Estimates, from a fitted model

For each compound: ML-estimated heat of formation [eV/atom]; ML-estimated melting temperature [K]; ML-estimated thermal conductivity κ [W/mK]; ML-estimated bulk modulus B [GPa]; ML-estimated mean atomic volume [Å³ per atom]
Ti3Au2 = -0.34 1665 19.0 147 16.94
InN3 = 0.51 759 8.1 54 14.39
RbFeBr4 [P21/c] = -1.2 621 0.98 11.7 33.8
AlBrO = -2.5 1148 5.6 36.7 18.42
LiAlH2CO5 = -2.1 846 2.28 44.4 9.32
ReAlMn = -0.23 1911 24.0 206 13.45
NiMo2O7 = -1.8 1330 3.18 52 14.54
PZn = -0.30 1174 3.11 80 17.48
CeGe2O6 = -2.5 1559 6.6 137 12.37
chlorine pentafluoride = -0.71 163 1.09 8.1 14.99
F6Zr6 [P21/c, monoclinic] = -2.4 1624 6.0 91 15.57
Y3Al11 [Immm, orthorhombic] = -0.41 1389 29.2 79 19.32
GaCo2H9 = 0.08 470 8.3 38.3 7.66
NaLa3MgNiO3 = -2.0 1518 6.9 73 19.31
Rb2NaLuCl6 = -2.4 1065 0.99 21.9 29.1
Er3Rb2I11 = -1.6 911 0.53 11.7 43.6
NiBr2(H2O)6 = -1.0 543 1.54 23.5 10.46
K3SrAl3Cd3F20 = -3.3 1165 1.58 50 14.13
AgH2ClO = -0.8 503 0.80 29.0 13.67
Ba6CrAs6O24 = -2.3 1395 2.14 59 16.19
CeSiS4 = -1.6 1539 1.62 52 23.1
La4In11S22 = -1.2 1366 1.06 67 22.7
KBrO2F2 = -1.1 485 0.84 16.5 17.35
europium(III) bromide = -2.0 879 1.14 23.8 30.1
La0.06Y0.94H2 = -0.76 1538 35.8 80 12.18
Fe0.1Cr1.9Se3O19.75H15.5 = -1.1 587 1.74 26.8 10.03
InBMo = -0.20 1707 27.3 179 14.04
ZrTa2 = -0.05 2382 16.3 143 20.0
Lu2Te4S11 = -0.62 903 1.30 26.7 25.0
yttrium(III) telluride = -1.6 1798 1.69 39.1 33.5
Mo0.65Pt1.35 = -0.28 2126 46.1 281 14.92
F5Sb = -2.3 374 2.57 14.2 15.06